ML-DFT (r2SCAN) gives a dilute Zn solute in omega-Hf a solution energy referenced to the solute's elemental chemical potential of 0.1 eV.
ML-r²SCAN with HSE06 band edges gives Ti_Sc in TiSc₃O₆ (space group R3, No. 146) (remark: further charges may be stable) a trap level Et − Ev (0/−1) of 2.4 eV.
ML-r²SCAN+U+rVV10 predicts that CrV₂ScO₆ (space group R-3, No. 148) has an estimated energy gap of 1.2 eV.
ML-r²SCAN+rVV10 predicts that C3H10ClNO3 (space group P212121) has an effective mass (holes) of 12 mₑ.
ML-r²SCAN with HSE06 band edges predicts that C_Sn in SnSc₂S₅ (space group C2/m, No. 12) (remark: further charges may be stable) has a trap level Et − Ev (0/−1) of 1.6 eV.
ML-r²SCAN with HSE06 band edges predicts that Cu on Zn's site in Ca2ZnO3 (space group Cmc21) (remark: further charges may be stable) has a trap level Et − Ev (0/−1) of 3.2 eV.
ML-DFT (r2SCAN) predicts that Ga7SbAs3P3 (space group P-43m) has an effective mass (holes) of 0.3 mₑ.
ML-DFT (r2SCAN) gives Na₆Ca(CrO₄)₄·2H₂O (space group P-1, No. 2) a modulus of rigidity of 18 GPa.
ML-hybrid DFT (HSE06) gives amorphous As20Ga18Te62 (remark: a learned potential made the glass) an estimated Eg (without band tails) of 1.4 eV.
an ML model of a learned potential gives amorphous Ga₂Ge₃As₂₂Se₇₃ (at.%) a dens. of 4.2 g/cm³.
ML-r²SCAN+rVV10 with HSE06 band edges gives the single-layer MoSSe (S side down)/HfTe₂ interface (remark: this method failed a lab check) an n-type barrier height of 0.5 eV.
ML-DFT (r2SCAN) gives NaInRh4O8 (space group F-43m) a CBM effective mass of 0.6 mₑ.